Estimates, from a fitted model

For each compound: ML-estimated Debye θ [K]; ML-estimated bulk modulus [GPa]; ML-estimated volume per atom [Å³]; ML-estimated thermal conductivity [W/(cm K)]; ML-estimated enthalpy of formation ΔH_f [eV/atom]
LiGa3Pd: 290, 82, 15.81, 0.374, -0.47
Be1.75Ga5.25Cu3: 380, 105, 13.76, 0.54, -0.10
SiAs2W: 410, 152, 16.97, 0.126, -0.21
Re$_{2}$As: 380, 269, 14.84, 0.171, -0.06
SrAs (I4$_{1}$md): 250, 45.7, 30.7, 0.0204, -1.19
TiMn$_{2}$Ge (Fm$\bar{3}$m): 460, 130, 13.58, 0.099, -0.46
K$_{0.96}$Ba$_{4}$Ag$_{0.04}$AuC$_{4}$O$_{4}$: 210, 49.8, 20.1, 0.0122, -1.64
Sr$_{2}$MgV$_{10}$H$_{32}$O$_{44}$: 410, 35.9, 10.25, 0.0180, -1.71
YPb4B4: 250, 76, 18.31, 0.147, -0.05
CaP$_{2}$: 400, 50, 20.9, 0.0290, -0.87
YCo$_{2}$O: 360, 142, 13.60, 0.087, -1.33
Ni$_{6}$W$_{6}$As: 390, 299, 13.01, 0.090, -0.11
Dy$_{2}$NiGe$_{2}$: 320, 100, 19.56, 0.105, -0.87
AlTaTiHfZr: 260, 118, 19.26, 0.133, -0.27
NiLaNO: 340, 122, 13.71, 0.0446, -1.79
TaCoNi$_{2}$: 410, 232, 12.25, 0.406, -0.30
SrLaAl: 210, 31.5, 33.9, 0.0237, -0.26
Ti$_{0.1}$Nb$_{0.9}$ (Im$\bar{3}$m): 260, 163, 18.00, 0.246, -0.04
CeRh$_{4}$B$_{4}$: 450, 222, 11.94, 0.154, -0.61
SrCu$_{2}$As$_{1.6}$Sb$_{0.4}$: 230, 63, 19.69, 0.125, -0.58
Ir$_{0.819}$Sr$_{0.091}$Se$_{2}$: 250, 112, 19.64, 0.0274, -0.51
Ta$_{2}$SnC: 300, 205, 15.37, 0.308, -0.45
La$_{2}$ZnSi$_{2}$: 340, 75, 24.0, 0.055, -0.73
Ca$_{0.65}$Sr$_{0.35}$V$_{3}$P: 390, 108, 16.40, 0.059, -0.58
Ba$_{0.04}$Sr$_{0.96}$Rh$_{2}$ (Fd$\bar{3}$m): 240, 114, 19.20, 0.185, -0.27
Ca$_{0.7}$Sr$_{0.3}$Pd$_{3}$P: 230, 114, 17.02, 0.157, -0.85
Ho$_{6}$MnTe$_{2}$: 200, 60, 26.6, 0.0135, -0.75
LiNiAsO4: 530, 98, 10.60, 0.0465, -1.72
Cu$_{5}$GeSc: 340, 123, 13.46, 0.318, -0.29
Fe$_{3}$CoC$_{2}$: 500, 209, 9.25, 0.141, 0.04
Ti$_{2}$As$_{2}$Pb$_{2}$OF$_{2}$: 220, 69, 17.81, 0.0140, -1.72
Ca$_{3}$Sr$_{6}$YbP$_{6}$As: 290, 48.3, 27.5, 0.0137, -1.31